formula; method; remark; valence band offset of the first layer with respect to the second layer [eV]
Al0.375In0.625As/In0.875Al0.125As0.8125P0.1875 heterojunction, pseudomorphic on InP0.75Sb0.25(001); ML-HSE06 + SOC; this method failed a lab check; 0.0
Ga0.625Al0.375Sb/Al0.5Ga0.5As0.5Sb0.5 heterojunction, pseudomorphic on GaSb(001); ML-HSE06 + SOC; this method failed a lab check; 0.2
Ga0.1875Al0.8125P/GaAs heterojunction, pseudomorphic on GaP(001); ML-HSE06 + SOC; this method failed a lab check; -1.2
AlSb0.125As0.875/GaAs heterojunction, pseudomorphic on GaAs0.1875Sb0.8125(110); ML-HSE06 + SOC; this method failed a lab check; -0.4
Al0.75Ga0.25As0.5625Sb0.4375/In0.375Al0.625As on GaAs(001); ML-HSE06 + SOC; this method failed a lab check; 0.5
In0.625Al0.1875Ga0.1875As/Al0.6875In0.3125As heterojunction, pseudomorphic on InP(001); ML-HSE06 + SOC; this method failed a lab check; 0.2
Ge0.1875Si0.8125/Ge0.34375Si0.65625 heterojunction, pseudomorphic on Ge(001); ML-HSE06 + SOC; this method failed a lab check; -0.1
AlSb/In0.1875Al0.0625Ga0.75Sb heterojunction, pseudomorphic on AlSb(110); ML-HSE06 + SOC; this method failed a lab check; -0.5
Mg0.0625Zn0.9375Se/In0.1875Al0.3125Ga0.5As heterojunction, pseudomorphic on GaAs(001); ML-HSE06 + SOC; this method failed a lab check; -0.9
Zn0.1875Mg0.8125Se0.625Te0.375/GaSb heterojunction, pseudomorphic on AlAs0.125Sb0.875(001); ML-HSE06 + SOC; this method failed a lab check; -1.7
In0.1875Ga0.8125As0.75P0.25/In0.0625Ga0.9375As on GaP(001); ML-HSE06 + SOC; this method failed a lab check; -0.1
In0.375Al0.0625Ga0.5625As/Zn0.0625Cd0.9375S0.625Se0.375 on InP(001); ML-HSE06 + SOC; this method failed a lab check; 1.1
Mg0.3125Hg0.6875Te/Al0.75Ga0.25As0.5625Sb0.4375 heterojunction, pseudomorphic on CdTe(001); ML-HSE06 + SOC; this method failed a lab check; -0.3
Ga0.5In0.5P/Si0.46875Ge0.40625Sn0.125 heterojunction, pseudomorphic on GaAs(001); ML-HSE06 + SOC; this method failed a lab check; -0.8
Ge0.625Si0.375/Ga heterojunction, pseudomorphic on In0.25Ga0.75As(001); ML-HSE06 + SOC; this method failed a lab check; 0.2
Cd0.375Hg0.625Te/Zn0.375Hg0.625Te heterojunction, pseudomorphic on CdTe(001); ML-HSE06 + SOC; this method failed a lab check; -0.1
InAs/Al0.625Ga0.375As0.4375Sb0.5625 on GaSb(110); ML-HSE06 + SOC; this method failed a lab check; -0.2
In0.8125Ga0.1875As0.3125P0.6875/GaAs0.625N0.375 on InP(001); ML-HSE06 + SOC; this method failed a lab check; -0.3
Ga0.9375Al0.0625N/Zn0.9375Cd0.0625O heterojunction, pseudomorphic on ZnO(0001); ML-HSE06 + SOC; this method failed a lab check; -0.1
Mg0.5625Hg0.4375Te/InSb heterojunction, pseudomorphic on ZnTe(001); ML-HSE06 + SOC; this method failed a lab check; -0.9
GaP0.1875Sb0.8125/AlAs0.5Sb0.5 on In0.25Al0.75P(110); ML-HSE06 + SOC; this method failed a lab check; 0.8
Si/Ga0.5625Al0.4375As heterojunction, pseudomorphic on AlAs0.625Sb0.375(001); ML-HSE06 + SOC; this method failed a lab check; 0.2
Ga0.375Al0.625N/Mg0.3125Cd0.25Zn0.4375O heterojunction, pseudomorphic on AlN(0001); ML-HSE06 + SOC; this method failed a lab check; -0.4
Ge0.53125Si0.46875/Si0.0625Ge0.84375Sn0.09375 heterojunction, pseudomorphic on Si0.5Ge0.5(001); ML-HSE06 + SOC; this method failed a lab check; -0.6